SrRh3Pt2 (C2/m) by ML-r2SCAN meta-GGA => plasma frequency 3.46 eV
ScHfTe₄ (No. 10) by ML-r2SCAN+rVV10 => plasma frequency 2.96 eV
Ti₅In₃ (No. 123) by ML-r2SCAN meta-GGA => plasma frequency 2.49 eV
Zr₃Cu₄Ga₄ (No. 71) by ML-r2SCAN meta-GGA => plasma frequency 3.26 eV